Crystal, Symmetry, System, Method, Remark, Result
Mo3 N2 Si1, "Immm, No. 71", (001) face, an ML model of the study of adsorption in HSE06 (starting from r²SCAN's structures), -, hydrogen adsorption energy calculated with the HSE06 hybrid functional -0.45 eV
lithium tantalate (101̄0) (lithium niobate type)–nickel monoaluminide (110) interface, -, -, ML-r²SCAN+rVV10, this method failed a lab check, ideal work of separation 1.04 J/m²
monolayer BiOI on 1T-TaSe2, -, -, ML-r²SCAN+rVV10 with HSE06 band edges, this method failed a lab check, barrier height Φ_Bn 0.20 eV
Sr2GaSbO6, R-3, -, ML-r2SCAN, -, estimated energy band gap 2.34 eV
B1 C3, "C2/m, No. 12", -, ML-r2SCAN, -, estimated energy band gap 0.00 eV
Y2Ag6Al, P-3m1, -, ML-r2SCAN, -, intraband plasma frequency 4.46 eV
amorphous SiO2/HfO2 with an oxide layer of 75% Pm and 25% Y, -, -, ML-r2SCAN, a learned potential made the glass; this method failed a lab check; the HfO2 is largely crystalline, change in threshold voltage -0.521 V
monocalcium aluminate, "P2₁/c, No. 14", -, "ML-r²SCAN, quasi-harmonic to first order", -, r²SCAN orientation-averaged coefficient of linear thermal expansion at 300 K 8.5 ppm/°C
copper zinc aluminum sulfide (CuZn₂AlS₄), "I4̄2m, No. 121", substitutional germanium on the aluminum site (GeAl), ML-r²SCAN with HSE06 band edges, further charges may be stable, (0/-1) defect level above the top of the valence band 2.11 eV
"In₀.₂₅Ga₀.₇₅As₀.₀₆₂₅Sb₀.₉₃₇₅–In₀.₁₈₇₅Al₀.₈₁₂₅As₀.₁₈₇₅Sb₀.₈₁₂₅ heterointerface, (001) orientation, at the in-plane lattice constant of InP", -, -, ML-HSE06 + SOC, this method failed a lab check, band offset CBM(In₀.₁₈₇₅Al₀.₈₁₂₅As₀.₁₈₇₅Sb₀.₈₁₂₅) − CBM(In₀.₂₅Ga₀.₇₅As₀.₀₆₂₅Sb₀.₉₃₇₅) 0.16 eV
hexagonal SrAg₅(0001) on a body-centered tetragonal indium(101) substrate, -, -, ML-r²SCAN+rVV10, this method failed a lab check, ideal work of separation 1.57 J/m²
cesium rubidium gadolinium chloride (CsRb₂GdCl₆), "R3̄, No. 148", -, ML-r²SCAN+rVV10, -, estimated energy band gap 4.42 eV
C16H12CoO6, Pmc21, -, ML-r²SCAN and r²SCAN+rVV10, -, high-frequency dielectric constant ε_∞ 3.12
zinc indium sulfide (Zn₂In₂S₅), "R3m, No. 160", -, ML-r2SCAN, -, electronic dielectric permittivity ε_el (r2SCAN meta-GGA) 6.91
melt-quenched amorphous SrSiZrHfOx (Sr:Si:Zr:Hf = 51:25:15:9), -, -, ML-r2SCAN, a learned potential made the glass, static relative permittivity 12.5
calcium zirconium carbide (CaZr₆C₂), "P3̄m1, No. 164", (101̄0) face, ML-r2SCAN, -, E_vac − E_F 3.12 eV